Estimates from a network trained on simulations (not calculations).

ML-r2SCAN meta-GGA run on tetragonal BaMg4Pt4Sr [I4/mmm, no. 139], Va_Sr (q = 0) center, μ_Sr at the Sr-rich limit finished: energy of formation = 3.10 eV
ML-r²SCAN+rVV10 run on orthorhombic Pb2S4Zr [Pbam, no. 55], Va_S (q = 0) center, μ_S at the S-rich limit finished: energy of formation = 2.53 eV
ML-r²SCAN+rVV10 run on Cs2PtSe16 [P-4b2], neutral Se vacancy, Se-rich finished: energy of formation = 0.55 eV
ML-r2SCAN meta-GGA run on orthorhombic CuPZr [Pnma, no. 62], Va_Zr (q = 0) center, μ_Zr at the Zr-rich limit finished: energy of formation = 2.80 eV
ML-r2SCAN meta-GGA run on W2N [P-31m], neutral N vacancy, N-rich finished: energy of formation = 1.12 eV
ML-r2SCAN meta-GGA run on tetragonal AuLa2Tl [P4/mmm, no. 123], Va_Au (q = 0) center, μ_Au at the Au-rich limit finished: energy of formation = 1.86 eV
ML-r²SCAN+rVV10 run on Nd9Y3Sb6P2Se4 [C2/m], neutral Se vacancy, Se-rich finished: energy of formation = 5.01 eV
ML-r²SCAN+rVV10 run on orthorhombic Cu2HgTe3 [Imm2, no. 44], Va_Te (q = 0) center, μ_Te at the Te-rich limit finished: energy of formation = 1.22 eV